formula	functional	remark	result
SrₓPb₁₋ₓZrO₃ (x = 0.5)/PbHfO₃ heterojunction (substrate: SrZr₀.₇₅Sn₀.₂₅O₃(001))	an ML model of a dielectric-dependent hybrid + SOC	this method failed a lab check	CBO (PbHfO₃ relative to Sr₀.₅Pb₀.₅ZrO₃) -0.9 eV
Ba₀.₅Pb₀.₅Zr₀.₅Ge₀.₅O₃/KTaₓNb₁₋ₓO₃ (x = 0.75) heterojunction (substrate: SrGeO₃(001))	an ML model of a dielectric-dependent hybrid + SOC	this method failed a lab check	CBO (KTa₀.₇₅Nb₀.₂₅O₃ relative to Ba₀.₅Pb₀.₅Zr₀.₅Ge₀.₅O₃) -1.6 eV
BaₓSr₁₋ₓTiO₃ (x = 0.5)/LaLuₓY₁₋ₓO₃ (x = 0.75) heterojunction (substrate: PrScO₃(001))	an ML model of a dielectric-dependent hybrid + SOC	this method failed a lab check	CBO (LaLu₀.₇₅Y₀.₂₅O₃ relative to Ba₀.₅Sr₀.₅TiO₃) 3.4 eV
CaHfO₃/KTaₓNb₁₋ₓO₃ (x = 0.5) heterojunction (substrate: SrTiO₃(001))	an ML model of a dielectric-dependent hybrid + SOC	this method failed a lab check	CBO (KTa₀.₅Nb₀.₅O₃ relative to CaHfO₃) -3.2 eV